Within ML-r2SCAN, CaPt2Zn3 (P6/mmm) is found to have an ε_2^inter(0.5 eV) of 67.

Hf8Re2B3 (C2) was studied in ML-r2SCAN, where its atomic volume equals 16.7 A^3/atom.